Estimates for ideal, clean interfaces

cubic Laves phase PrMg2(110)/orthorhombic Cr3C2(101) junction
functional: surrogate r2SCAN+rVV10
work of separation: 3.25 J m-2